These calculated values have been blurred a little, so none is exact.

When the Cd–Cd complex (Cd$_{\mathrm{Ga}}$–Cd$_{\mathrm{Ga}}$) in hexagonal gallium mononitride is treated with approximate HSE06, the transition level above valence band (0/-1) is 0.19 eV.
For Cu as an interstitial at the interface of Ge on Si(111) (1.95×10¹⁴ per cm²) (remark: another sort of site lies lower), the segregation energy (from the interior of Si) expected from approximate r²SCAN is about 0.05 eV.
With exchange and correlation described by approximate r²SCAN, the unrelaxed work of separation for a crystalline Ti$_{3}$WN$_{4}$ gate electrode on a-HfO$_{2}$, with 7 O/nm² at the interface (remark: a learned potential made the glass) is 4.8 J/m².
[approximate r²SCAN] The energy relative to the main interface site (in place of Ga, in the eighth atomic layer of In0.5Ga0.5As) for an interfacial B impurity occupying the Al, Ga or In site in the In$_{0.5}$Al$_{0.5}$As-on-In$_{0.5}$Ga$_{0.5}$As(001) heterostructure (1.44×10¹⁴ per cm²) is -0.02 eV.
The hole barrier from the lower sheet into the upper obtained with approximate r2SCAN+rVV10 with HSE06 band edges for 1L-PbBi$_{2}$Te$_{4}$/1L-WS$_{2}$ (remark: this method failed a lab check: barrier for holes) is about 0.0 eV.
Method: approximate HSE06; property: metastable transition level below conduction band (-1/-2); structure: the Si–Sn complex (Si$_{\mathrm{C}}$–Sn$_{\mathrm{C}}$) in C (carbon) (No. 227) (remark: Si_C–Sn_C(-2) may not be converged); value: about 0.8 eV.
In the approximate r2SCAN (VASP, relaxed, k points: 4) description of the P impurity occupying Si site 3 in the amorphous Y$_{0.33}$Si$_{0.67}$ contact film on Si (sample 4, neighbouring atoms: 3 Y and 3 Si), the segregation energy from the bulk is -0.9 eV.
At the approximate HSE06 level, the migration barrier (in all three dimensions) for Zr migration by the interstitial mechanism in Sc2O3 (Ia-3, bixbyite, charge +2) is about 1.67 eV.
In this work, the upper bound on the migration barrier (in all three dimensions) for C$_{\mathrm{i}}$ migration in wurtzite aluminium nitride (No. 186, 2+ charge state) at the approximate r²SCAN level is 2.75 eV.
[approximate HSE06] The transition level above valence band (+6/+4) for the C–S complex (C$_{\mathrm{O}}$–S$_{\mathrm{O}}$) in m-hafnium(IV) oxide (remark: C_O–S_O(+6) may not be converged; C_O–S_O(+4) may not be converged; a level of C_O–S_O may be missing) is 2.18 eV.
For the B–Te complex (B$_{\mathrm{Si}}$–Te$_{\mathrm{Si}}$) in diamond cubic elemental silicon (No. 227), the lowest energy found relative to the nearest pair (charge +1, 3.85 Å apart) expected from approximate r²SCAN is about 0.1 eV.
Result for MoSe$_{2}$ (0001) covered by AgInS$_{2}$ (101), approximate r2SCAN+rVV10 with HSE06 band edges level, valence offset (film less substrate): -0.74 eV.
The approximate HSE06 functional places the segregation energy (from the interior of Si0.75Ge0.25) for the Si/Si$_{0.75}$Ge$_{0.25}$(001) heterojunction with F incorporated interstitially at the interface (1.66×10¹⁴ per cm²) (remark: the alloy is an ordered stand-in) at -0.1 eV.
System: a Ni$_{3}$Sn$_{4}$ (100) contact on cubic ZnS (100) (remark: this method failed a lab check: a barrier's change between two metals on one substrate); functional: approximate r2SCAN+rVV10 with HSE06 band edges; electron barrier: about 1.67 eV.
